Surrogate-model predictions

crystal & symmetry & system & method & result \\
\hline
Sc2O3 & Ia-3 & vacancy-mediated Cl diffusion, bixbyite, on O's site, paired with a vacancy of O, charge +3 & estimated r2SCAN & migration barrier 1.83 eV \\
WSe2 & - & +1 state of Pd interstitial, bulk 2H & ML-estimated r2SCAN & migration barrier 0.77 eV \\
AlAs & F-43m & -1 state of Br(i), zinc-blende & surrogate HSE06 & migration enthalpy 1.17 eV \\
SnO & P4/nmm & interstitial As in the +1 charge state, tetragonal & surrogate HSE06 & long-range migration barrier 0.89 eV \\
Al2O3 & R-3c & interstitial S carrying total charge 0, corundum & ML-estimated HSE06 & migration barrier 1.49 eV \\
Au & Fm-3m & vacancy-mediated barium diffusion, fcc, on Au's site, paired with a vacancy of Au & ML-estimated r2SCAN & hopping barrier for long-range diffusion 1.54 eV \\
C & - & As_C bound to a nearest-neighbour C vacancy carrying total charge +1, diamond-cubic & surrogate r2SCAN & kinetic barrier to long-range diffusion 8.66 eV \\
LiTaO3 & - & Hf on interstitial sites carrying total charge +4, rhombohedral & ML-predicted r2SCAN & rate-limiting migration barrier 3.33 eV \\
GaSb & F-43m & Hf migration by the interstitial mechanism, zinc-blende, charge +2 & surrogate r2SCAN & diffusion barrier 1.49 eV \\
HfO2 & Pca21 & W migration by the interstitial mechanism, polar orthorhombic, charge +3 & estimated HSE06 & migration enthalpy 3.08 eV \\
zinc-blende CdTe & - & Te-site N with an adjacent Te vacancy, q = -1 & ML-predicted r2SCAN & long-range migration barrier 1.83 eV \\
ZnO & P63mc & Mn migration by the interstitial mechanism, wurtzite, charge 0 & ML-predicted HSE06 & energy barrier for diffusion (excluding formation) 0.54 eV \\
ZrO2 & P42/nmc & As_O bound to a nearest-neighbour O vacancy [-1], tetragonal & ML-estimated r2SCAN & migration energy 2.99 eV \\
wurtzite BeO & - & +1 state of vacancy-mediated As_O (V_O partner) & ML-r2SCAN & migration barrier 3.35 eV \\
Hf0.5Zr0.5O2 in hafnia's polar orthorhombic form, with Hf and Zr in alternate (001) planes & - & Fe_i in the +1 charge state & estimated r2SCAN & hopping barrier for long-range diffusion 2.11 eV \\
GaP & F-43m & Mn interstitial, q = +1, zinc-blende & ML-predicted r2SCAN & migration barrier 0.56 eV \\
ZnS & F-43m & substitutional As on the S sublattice diffusing with a S vacancy in the +1 charge state, zinc-blende & estimated r2SCAN & migration barrier 1.95 eV \\
rhombohedral LaAlO3 & - & Pd_int with charge +1 & surrogate HSE06 & migration energy 1.17 eV \\
TiN & - & Re_N–V_N pair, rock-salt & ML-estimated r2SCAN & energy barrier for diffusion (excluding formation) 3.93 eV \\
cuprite Cu2O & - & +1 state of interstitially diffusing Ga & ML-r2SCAN & migration energy 0.52 eV \\
SiGe & F-43m & Ni interstitial [+1], ordered zinc-blende & ML-predicted r2SCAN & migration barrier 0.27 eV \\
ZnTe & - & Mo_int(+1), zinc-blende & ML-r2SCAN & activation energy for migration 1.03 eV \\
4H-SiC & - & vacancy-mediated Sn_Si (V_Si partner) carrying total charge -1 & ML-estimated r2SCAN & migration barrier 3.7 eV \\
GeO2 & P42/mnm & interstitially diffusing Co in the 0 charge state, rutile & ML-estimated r2SCAN & diffusion barrier 0.24 eV \\
TiSi2 & Fddd & Mg_Ti with a neighbouring V_Ti, C54 & surrogate r2SCAN & migration barrier 3.93 eV \\
garnet Y3Al5O12 & - & +5 state of diffusing As interstitials & surrogate r2SCAN & migration energy 1.68 eV \\
YF3 & Pnma & mobile interstitial Cu [+1], orthorhombic & surrogate r2SCAN & migration barrier 1.02 eV \\
SrTiO3 & I4/mcm & Ni migration by the interstitial mechanism, tetragonal, charge +4 & estimated r2SCAN & rate-limiting migration barrier 2.14 eV \\
TiO2 & I41/amd & F atom at an interstitial site carrying total charge -1, anatase & ML-estimated r2SCAN & activation energy for migration 0.56 eV \\
rhombohedral YOF & - & Ar_int(0) & surrogate r2SCAN & rate-limiting migration barrier 1.27 eV \\
GaAs & F-43m & Re migration by the interstitial mechanism, zinc-blende, charge +2 & ML-HSE06 & hopping barrier for long-range diffusion 1.33 eV \\
Si2N2O & Cmc21 & interstitial Re carrying total charge +1, orthorhombic & ML-predicted HSE06 & migration barrier 0.82 eV \\